Surrogate-model predictions

crystal; symmetry; system; functional; remark; result
beta-Ga2O3; C2/m, #12; Y incorporated on the Ga sublattice neighboring a vacant Ga site; ML-DFT-HSE06; shallow levels aren't counted; transition level ε(1-/2-) measured from the VBM 2.05 eV
wurtzite GaN; -; migration of the Cu interstitial, 2+ charge state; ML-predicted DFT-r2SCAN; -; migration barrier 0.8 eV
wurtzite ZnO; -; P incorporated on the O sublattice neighboring a vacant Zn site; ML-estimated DFT-HSE06; -; pair binding energy for Fermi level at the valence band maximum (positive means attraction) 6.65 eV
La2O3; P-3m1; As migration by the interstitial mechanism, hexagonal, charge +5; estimated DFT-HSE06; -; migration barrier 1.92 eV
diamond cubic Si; Fd-3m, #227; Pd on a lattice site neighboring a Si self-interstitial; ML-predicted DFT-HSE06; -; pair binding energy for Fermi level at the conduction band minimum (positive means attraction) 2.32 eV
Al2O3; C2/m; Mn migration by the interstitial mechanism, θ-phase, charge +3; estimated DFT-HSE06; -; migration barrier 0.89 eV
cubic Sc2O3; Ia-3, #206; C incorporated on the Sc sublattice neighboring a vacant Sc site; ML-DFT-HSE06; shallow levels aren't counted; transition level ε(2+/1+) measured from the VBM 0.77 eV
wurtzite AlN; P63mc, #186; Ca incorporated on the Al sublattice neighboring Fe incorporated on the Al sublattice; ML-predicted DFT-HSE06; shallow levels aren't counted; transition level ε(0/1-) measured from the VBM 1.31 eV
h-BN; -; Be incorporated on the B sublattice neighboring Ta incorporated on the B sublattice; ML-DFT-HSE06; -; pair binding energy for Be_{B}¹⁻ + Ta_{B}²⁺ → (Be_{B}-Ta_{B})¹⁺ (positive means attraction) 2.13 eV
rutile SnO2; -; F incorporated on the O sublattice neighboring Si incorporated on the Sn sublattice; estimated DFT-HSE06; shallow levels aren't counted; transition level ε(2+/1+) measured from the VBM 0.11 eV
bixbyite In2O3; -; Mn interstitial defect neighboring a vanadium interstitial defect; ML-estimated DFT-HSE06; -; pair binding energy for Mn_{i}²⁺ + vanadium_{i}³⁺ → (Mn_{i}-vanadium_{i})⁵⁺ (positive means attraction) -1.54 eV
3C-SiC; F-43m, #216; Ge incorporated on the Si sublattice neighboring O incorporated on the C sublattice; estimated DFT-HSE06; -; pair binding energy for Ge_{Si}⁰ + O_{C}⁰ → (Ge_{Si}-O_{C})⁰ (positive means attraction) 0.31 eV
2H-MoS2; -; Be incorporated on the Mo sublattice neighboring Mg incorporated on the Mo sublattice; ML-predicted DFT-HSE06; -; pair binding energy for Be_{Mo}¹⁻ + Mg_{Mo}¹⁻ → (Be_{Mo}-Mg_{Mo})²⁻ (positive means attraction) 0.88 eV
zinc-blende GaSb; -; Sn incorporated on the Ga sublattice neighboring W incorporated on the Ga sublattice; surrogate DFT-HSE06; shallow levels aren't counted; transition level ε(2+/1+) measured from the VBM 0.34 eV
zinc-blende GaAs; F-43m; Mn on Ga's site next to interstitial Co; ML-estimated DFT-HSE06; -; pair binding energy for neutral pair from neutral constituents (positive means attraction) 1.58 eV
garnet Al5Y3O12; -; migration of the Pd interstitial, 2+ charge state; ML-estimated DFT-r2SCAN; -; migration barrier 0.97 eV